Estimated by a model fitted to DFT

compound & space group & case & theory & remark & result \\
\hline
zinc-blende ZnS & F-43m & first-neighbour pair formed by an interstitial Na atom and W on the Zn sublattice & ML-estimated HSE06 & shallow levels aren't counted & transition level above valence band (+2/+1) 1.59 eV \\
zinc-blende SiGe & - & B on Si's site next to interstitial Li, an ordered alloy & ML-HSE06 & - & association energy for B_Si(-1) + Li_i(+1) → B_Si–Li_i(0) 0.36 eV \\
4H-SiC & - & complex of Cl substituting for C and Al occupying one Si site at nearest-neighbour separation & ML-HSE06 & shallow levels aren't counted & position of the -1/-2 level above the VBM 3.14 eV \\
baddeleyite (ZrO2) & - & Mg on the Zr site paired with a Mn atom at an interstitial site & estimated HSE06 & shallow levels aren't counted & transition level above valence band (0/-1) 3.27 eV \\
hafnon, HfSiO4 & - & Be substituting for Si with the B_Si substitutional defect as its nearest neighbour & estimated HSE06 & - & binding energy in the neutral charge state 1.19 eV \\
Y3Al5O12 & Ia-3d & W migration by the interstitial mechanism, garnet, charge +3 & ML-r2SCAN & - & rate-limiting migration barrier 1.44 eV \\
alpha-quartz SiO2 & P3221 & single As atom replacing Si adjacent to Fe at a site normally held by Si & ML-predicted HSE06 & shallow levels aren't counted & distance of the +1/0 level below the conduction band 6.66 eV \\
CdTe & - & Ta substituting Cd and migrating via a Cd vacancy [-2], zinc-blende & estimated r2SCAN & - & long-range migration barrier 1.58 eV \\
HfO2 & Pca21 & vacancy-mediated Be diffusion, polar orthorhombic, on Hf's site, paired with a vacancy of Hf, charge -6 & ML-HSE06 & - & migration energy 1.94 eV \\
germanium & - & P atom occupying a Ge site paired with Y on the Ge site & ML-predicted HSE06 & - & binding energy (positive if they attract) (between neutral defects) 1.63 eV \\
β-Ga2O3 & - & carbon replacing a gallium atom beside beryllium at a gallium site & ML-HSE06 & - & Fermi-level-dependent binding energy at the host's own trapped hole's level 0.49 eV \\
bulk 2H-WSe2 & - & Mo_W-C_i complex & surrogate HSE06 & - & binding energy of the complex formed via Mo_W(0) + C_i(+2) → Mo_W–C_i(+2) 0.06 eV \\
rutile SnO2 & - & one Na atom in an interstitial position next to Ti on the Sn sublattice & ML-predicted HSE06 & shallow levels aren't counted & E(+2/+1) − E_VBM 0.05 eV \\
zircon, ZrSiO4 & - & Be_Si-N_O pair & ML-predicted HSE06 & - & energy lowering upon pairing, Be_Si(-2) + N_O(0) → Be_Si–N_O(-2) 0.13 eV \\
CoSi2 & Fm-3m & vacancy-mediated platinum diffusion, fluorite-type, on Si's site, paired with a vacancy of Si & surrogate r2SCAN & - & energy barrier for diffusion (excluding formation) 1.91 eV \\
rutile TiO2 & - & F_O-Cu_i complex & surrogate HSE06 & - & binding energy (positive if they attract) (F_O(+1) + Cu_i(+1) → F_O–Cu_i(+2)) 0.03 eV \\
LiTaO3 & - & I_int [-1], rhombohedral & ML-r2SCAN & - & rate-limiting migration barrier 1.1 eV \\
α-Al2O3 & - & Mn(i) in the +2 charge state & estimated HSE06 & - & diffusion barrier 3.44 eV \\
bixbyite In2O3 & - & Hf_In-Ta_In complex & surrogate HSE06 & - & binding energy when E_F lies at mid-gap -0.58 eV \\
bixbyite Y2O3 & - & complex of Mn at an interstitial site and H at an interstitial site at nearest-neighbour separation & estimated HSE06 & shallow levels aren't counted & +5/+4 thermodynamic level (from VBM) 0.43 eV \\
β-Si3N4 & P63/m & 1NN complex of one Li atom in an interstitial position with a single Be interstitial & ML-estimated HSE06 & shallow levels aren't counted & transition level below conduction band (+3/+1) 3.34 eV \\
zinc-blende InP & - & C_P-Mo_In complex & ML-predicted HSE06 & - & binding energy of the complex formed via C_P(-1) + Mo_In(+3) → C_P–Mo_In(+2) 1.11 eV \\
Hf0.5Zr0.5O2 in hafnia's polar orthorhombic form, with Hf and Zr in alternate (001) planes & - & Ta at a site normally held by Zr paired with P on the Zr sublattice at nearest-neighbour distance & ML-estimated HSE06 & - & binding energy (positive if they attract) (Fermi level at the conduction band's bottom) -0.59 eV \\
zinc-blende GaP & - & As on Ga's site next to Cl on P's site & ML-estimated HSE06 & - & binding energy (positive if they attract) (As_Ga(0) + Cl_P(0) → As_Ga–Cl_P(0)) 1.32 eV \\
BN & - & 0 state of the Pt interstitial, zinc-blende & ML-r2SCAN & - & energy barrier for diffusion (excluding formation) 1.5 eV \\
silicon & - & 1NN complex of the Fe interstitial with an extra Fe atom between lattice sites & ML-HSE06 & - & fixed-charge binding energy (q = +1) 0.34 eV \\
tungstenite (WS2) & P63/mmc & Te at a site normally held by S and one Fe atom in place of a host W atom on neighbouring sites & surrogate HSE06 & - & binding energy for all-neutral constituents 0.07 eV \\
zinc-blende GaAs & - & P replacing a Ga atom beside Mg on the Ga site & ML-estimated HSE06 & - & binding energy for all-neutral constituents 1.31 eV \\
wurtzite GaN & - & complex of Sn at a Ga site and an O atom at an interstitial site & estimated HSE06 & - & binding energy of the neutral pair 0.66 eV \\
InGaZnO4 & P2/m & Sn_Ga-Cr_i complex, an ordered alloy & ML-estimated HSE06 & - & energy gain upon Sn_Ga(+1) + Cr_i(+2) → Sn_Ga–Cr_i(+3) -0.85 eV \\
fluorite calcium fluoride & - & complex of a vanadium interstitial and a Li substitutional on Ca & ML-estimated DFT-HSE06 & - & binding energy (positive = bound) for n-type limit, E$_F$ = E$_c$ -0.09 eV \\
quartz-type GeO2 & - & Ba on Ge's site next to Se on O's site & estimated HSE06 & - & neutral-state association energy 2.79 eV \\